Estimates for ideal, clean interfaces

ML-r2SCAN+rVV10 gives Ta2Se(001) with a ZrTe2(0001) overlayer a work of separation of 0.4 J/m^2. ML-r2SCAN+rVV10 gives HfB2(0001) with a Ba2Nb5O9(001) overlayer a work of separation of 2.4 J/m^2. ML-r2SCAN+rVV10 gives P-3m1 PtSe2(0001) on Pmmn CuTe(001) a work of separation of 0.4 J/m^2. ML-r2SCAN+rVV10 predicts that V6Si5(110) with a Ti2N(111) overlayer has a work of separation of 3.9 J/m^2. ML-r2SCAN+rVV10 gives Cu6Sn5(001) with a Bi2Ir2O7(100) overlayer a work of separation of 1.5 J/m^2. ML-r2SCAN+rVV10 predicts that P63/mmc Mg(10-10) on I41/a AgTcO4(101) (remark: this method failed a lab check: work of separation) has a work of separation of 2.8 J/m^2. ML-r2SCAN+rVV10 gives Ni3P(101) with a ScB2(0001) overlayer a work of separation of 3.9 J/m^2. ML-r2SCAN+rVV10 predicts that BaCu2S2(001) with a tetragonal MoO2(101) overlayer (remark: this method failed a lab check: work of separation) has a work of separation of 1.1 J/m^2. ML-r2SCAN+rVV10 predicts that YB2(11-20) with a LaMg3(100) overlayer has a work of separation of 2.2 J/m^2. ML-r2SCAN+rVV10 predicts that PdTe2(0001) with a ScTe(10-10) overlayer has a work of separation of 0.7 J/m^2. ML-r2SCAN+rVV10 gives BeF2(10-11) with an AlAs(110) overlayer a work of separation of 0.5 J/m^2. ML-r2SCAN+rVV10 predicts that Fm-3m GeTe(110) on I4/mcm KInTe2(110) has a work of separation of 0.7 J/m^2. ML-r2SCAN+rVV10 gives K2S(110) with a Zr5Te4(110) overlayer (remark: this method failed a lab check: work of separation) a work of separation of 0.6 J/m^2. ML-r2SCAN+rVV10 predicts that Ge(111) with a PdGe(111) overlayer (remark: this method failed a lab check: work of separation) has a work of separation of 2 J/m^2. ML-r2SCAN+rVV10 gives MgAl2C2(10-11) with a Sn(110) overlayer (remark: this method failed a lab check: work of separation) a work of separation of 0.8 J/m^2. ML-r2SCAN+rVV10 predicts that CaHCl(001) with a Sb(0001) overlayer (remark: this method failed a lab check: work of separation) has a work of separation of 0.2 J/m^2. ML-r2SCAN+rVV10 predicts that P4/mmm NbRu(101) on I4/mmm Mn2Au(103) has a work of separation of 3.6 J/m^2. ML-r2SCAN+rVV10 predicts that Pm-3m CuAu3(100) on P4/nmm LaCuOSe(102) (remark: this method failed a lab check: work of separation) has a work of separation of 1.4 J/m^2. ML-r2SCAN+rVV10 predicts that ZrPtGe(001) with a Th(111) overlayer has a work of separation of 3.2 J/m^2. ML-r2SCAN+rVV10 predicts that Zr3Te(110) with an Ir3Si(001) overlayer has a work of separation of 5.6 J/m^2. ML-r2SCAN+rVV10 gives GaAs(110) with a PtP2(110) overlayer a work of separation of 1.8 J/m^2. ML-r2SCAN+rVV10 predicts that ZrRh3(111) with a Sb2Te(0001) overlayer has a work of separation of 2.1 J/m^2. ML-r2SCAN+rVV10 predicts that CuInS2(101) with a SnSe2(0001) overlayer has a work of separation of 0.3 J/m^2. ML-r2SCAN+rVV10 gives WC(10-10) with a RuO2(101) overlayer a work of separation of 2.8 J/m^2. ML-r2SCAN+rVV10 predicts that TiAlN2(001) [rock salt (100)] with a PtCoO2(01-12) overlayer has a work of separation of 2.8 J/m^2. ML-r2SCAN+rVV10 gives CaGeN2(001) with a Ca3Ti2O7(100) overlayer a work of separation of 2 J/m^2. ML-r2SCAN+rVV10 gives Pd2B(101) with a TiAl(101) overlayer a work of separation of 4.1 J/m^2. ML-r2SCAN+rVV10 predicts that Bi2OS2(001) with a TaON(111) overlayer has a work of separation of 0.5 J/m^2. ML-r2SCAN+rVV10 predicts that Fm-3m Cu(100) on P21/m TaSe3(001) has a work of separation of 1.5 J/m^2. ML-r2SCAN+rVV10 gives ZrN(100) with an YNi2(100) overlayer a work of separation of 2.4 J/m^2. ML-r2SCAN+rVV10 gives In(110) with a Pd3Sn(100) overlayer a work of separation of 3.1 J/m^2. ML-r2SCAN+rVV10 predicts that PaAs2(001) with a WC(10-10) overlayer has a work of separation of 2.5 J/m^2.